Machine-learning estimates, not calculations

At the surrogate r2SCAN+rVV10 level, a film of Ta2C(0001) on NbGa3(001) shows a work of separation (WoS) of 4.8 J/m².
At the surrogate r2SCAN+rVV10 level, Ti(0001)/polar orthorhombic hafnia-structured HfO2(100) (remark: this method failed a lab check: a work of adhesion's change between two substrates) shows an interfacial cleavage energy of 3.08 J/m².
At the surrogate r2SCAN+rVV10 level, a film of Sr2Si(001) on TlAgTe(100) shows a work of separation (WoS) of 1.38 J/m².
According to surrogate r2SCAN+rVV10, Be(0001)/β-silicon nitride-structured Si3N4(10−10) (remark: this method failed its lab check) has an interfacial cleavage energy of 2.07 J/m².